Estimated by a model fitted to DFT

1. m-ZrO2, Al at a site normally held by Zr with the Be_Zr substitutional defect as its nearest neighbour: ML-HSE06 (remark: shallow levels aren't counted) ε(-1/-3) − E_V 1.91 eV
2. 2H-AlN, nearest-neighbour configuration of Lu at a site normally held by Al and S substituting for N: estimated HSE06 fixed-charge binding energy (q = 0) 0.21 eV
3. bixbyite In2O3, Si on O's site next to interstitial H: ML-estimated HSE06 (remark: shallow levels aren't counted) thermodynamic +5/+3 level above the valence band 1.35 eV
4. Hf0.5Zr0.5O2 in hafnia's polar orthorhombic form, with Hf and Zr in alternate (001) planes, substitutional Al on the Zr site directly beside the Fe_i defect: surrogate HSE06 binding energy (positive if they attract) (between neutral defects) 3.49 eV
5. m-HfO2, complex of the Be interstitial and the Mg_Hf substitutional defect at nearest-neighbour separation: surrogate HSE06 (remark: shallow levels aren't counted) transition level above valence band (+2/0) 0.67 eV
6. α-Al2O3, B_Al-Y_Al complex: ML-estimated HSE06 binding energy (positive if they attract) (B_Al(0) + Y_Al(0) → B_Al–Y_Al(0)) 0.43 eV
7. rock-salt MgO, nearest-neighbour pair of the F interstitial and S on the O sublattice: ML-predicted HSE06 (remark: shallow levels aren't counted) +3/+2 level relative to the VBM 0.72 eV
8. ZB GaAs, As_Ga substitutional defect as a nearest neighbour of the Al-on-Ga substitution: ML-estimated HSE06 energy released by the reaction Al_Ga(0) + As_Ga(+2) → Al_Ga–As_Ga(+2) -0.01 eV
9. wurtzite BeO [P63mc], nearest-neighbour configuration of Sc occupying one Be site and Si on the Be sublattice: ML-HSE06 equilibrium binding energy at the conduction band's bottom 1.03 eV
10. CuAu-I ordered InGaAs2 [P-4m2], complex of a La_In substitution and an extra, interstitial sodium atom, an ordered alloy: surrogate HSE06 complex binding energy, La_In(0) + Na_i(+1) → La_In–Na_i(+1) 0.09 eV
11. c-Si, substitutional Sb impurity complexed with vanadium in an interstitial position: ML-estimated HSE06 hybrid DFT binding energy (positive if they attract) (Sb_Si(+1) + vanadium_i(0) + e⁻ → Sb_Si–vanadium_i(0)) 0.34 eV
12. SiC [P63mc], interstitial Co in the -1 charge state, 4H: surrogate r2SCAN long-range migration barrier 1.94 eV
13. α-quartz SiO2 [P3221], S-on-O substitution in the first coordination shell of Nb occupying one Si site: ML-estimated HSE06 binding energy (positive if they attract) (between neutral defects) 0.65 eV
14. Ge [Fd-3m], mobile interstitial Si in charge state +2, diamond-cubic: ML-r2SCAN migration enthalpy 1.05 eV
15. zinc-blende ZnSe, Br_Se–V_Se pair carrying total charge +3: ML-predicted r2SCAN energy barrier for diffusion (excluding formation) 1.49 eV
16. sinoite (Si2N2O), Ti_Si substitution beside substitutional carbon on the oxygen sublattice: estimated HSE06 complex binding energy for total charge +2 0.5 eV
17. CdTe [F-43m], Ru(i), q = +2, zinc-blende: surrogate HSE06 migration barrier 1.01 eV
18. β-Ga2O3, C_i defect in the first coordination shell of an extra Cr atom between lattice sites: ML-HSE06 binding energy for E_F pinned at the conduction band's bottom 1.09 eV
19. cubic InP [F-43m], 1NN complex of Ga at a site normally held by P with a single S atom replacing P: estimated HSE06 fixed-charge binding energy for Ga_P(0) + S_P(+1) → Ga_P–S_P(+1) 0.18 eV
20. zincite (ZnO), complex of Ta at a site normally held by Zn and Zn at an interstitial site at nearest-neighbour separation: estimated HSE06 pair binding energy at total charge +4 -1.67 eV
21. cubic BAs, Mn substituting for B next to substitutional F on the As site: estimated HSE06 binding energy, neutral complex from neutral partners 1.53 eV
22. wurtzite GaN, S replacing a N atom paired with an extra, interstitial Co atom: ML-predicted HSE06 pair binding energy (S_N(+1) + Co_i(+2) → S_N–Co_i(+3)) -1.28 eV
23. bulk hexagonal BN, interstitial Fe beside Cu substituting for B: ML-HSE06 equilibrium binding energy at the conduction band's bottom 1.3 eV
24. zinc-blende ZnTe, nearest-neighbor pair of a vacancy on the Zn site and an In_Zn substitution: estimated HSE06 binding energy (positive if they attract) (In_Zn(+1) + v_Zn(-1) → In_Zn–v_Zn(0)) 0.48 eV
25. cubic Y2O3 [Ia-3], Li substituting for Y directly beside one Lu atom in place of a host Y atom: surrogate HSE06 fixed-charge binding energy for Li_Y(0) + Lu_Y(0) → Li_Y–Lu_Y(0) 0.29 eV
26. β-Si3N4 [P63/m], 1NN complex of C at an interstitial site with the Mg_Si substitutional defect: surrogate HSE06 energy gain upon Mg_Si(0) + C_i(+2) → Mg_Si–C_i(+2) 2.26 eV
27. zinc-blende GaP, As at a site normally held by Ga with the Se_P substitutional defect as its nearest neighbour: ML-predicted HSE06 binding energy (attraction positive) for As_Ga(0) + Se_P(+1) → As_Ga–Se_P(+1) 0.57 eV
28. GeO2 [P42/mnm], O-site S with an adjacent O vacancy carrying total charge 0, rutile: ML-predicted HSE06 rate-limiting migration barrier 4.42 eV
29. InGaZnO4 [P2/m], one Fe atom in place of a host Zn atom and Na substituting for In side by side, an ordered alloy: ML-estimated HSE06 binding energy at E_F = mid-gap 0.77 eV
30. CaF2 [Fm-3m], vacancy-assisted S on F sites (with V_F) [-2], fluorite-type: ML-HSE06 rate-limiting migration barrier 3.02 eV
31. anatase TiO2, Mo-on-Ti substitution and the F_i defect on neighbouring sites: estimated HSE06 neutral binding energy 2.34 eV
32. α-SnO, Zn occupying one Sn site and the H interstitial side by side: ML-predicted HSE06 pair binding energy (Zn_Sn(-2) + H_i(+1) → Zn_Sn–H_i(-1)) 0.95 eV